Estimates, from a fitted model

For each compound: ML-estimated bandgap [eV]; ML-estimated heat of formation [eV/atom]; ML-estimated average atomic volume [Å³]
rhombohedral Hf₀.₉₆Re₀.₀₄Se₂Cl₁₂ (No. 148), 2.77 -0.93 28.1
P-31c SrCrSeO6, 1.90 -1.93 12.70
YSe₆, 1.06 -0.70 26.6
CrBi₂Sb₂O₁₁, 2.42 -1.54 13.30
K₃Y₀.₉₉Ce₀.₀₁P₂S₈, 3.14 -1.26 26.2
Na0.9K0.1AlP2O7, 7.89 -2.80 11.06
BaTlSbS₃, 2.12 -1.05 28.8
Ba3B1.96Sb0.04S6, 3.12 -1.64 25.4
GaSb₀.₃₄As₀.₆₆, 0.87 -0.33 24.5
TmBi7O12, 2.94 -1.57 16.07
monoclinic Mg(KTeO₃)₂ (No. 14), 4.21 -1.83 16.58
Ag₃PS₃, 2.38 -0.23 20.6
SnTe₀.₆₇S₀.₂₇O₀.₀₃I₀.₀₃, 0.50 -0.37 30.0
Nd2Tb2Rb6S19Sb4, 2.10 -1.29 28.8
P21/c Sn3MoN6, 1.77 0.00 13.52
Sb₀.₉Bi₀.₁S₂, 1.53 -0.25 24.0
KHfGaS₄, 2.76 -1.48 25.0
Bi₂Te₂O, 0.34 -0.51 27.7
Ba₂Tl₂Re₂WO₁₃, 2.85 -2.06 16.39
Sr2ZnSbP, 0.97 -0.96 28.8
Ba₂NbNO₃, 2.08 -2.65 16.98
PrSbSe₂O, 0.92 -1.73 23.2
In₀.₇₈Sb₀.₂₂SeI, 1.85 -0.51 33.6
Ba2Ca2Fe4O10, 1.99 -2.43 13.22
In₂BAs₀.₆P₂.₄O₁₂, 5.07 -2.30 12.35
AlIn₃K₄Si₁₉, 1.09 -0.08 22.2
silver metaborate, 3.00 -1.70 11.77
Bi₀.₃Te₀.₇, 0.17 -0.12 33.7
LiYb(PSe₃)₂, 1.29 -0.85 23.8
Zn₀.₉₂Cd₀.₀₈Te, 2.21 -0.59 28.5
RbAlV₂S₇, 1.57 -1.09 23.7
tetragonal Be₀.₉₆Sn₀.₀₄Zn₃S₄ (No. 121), 3.92 -1.06 18.39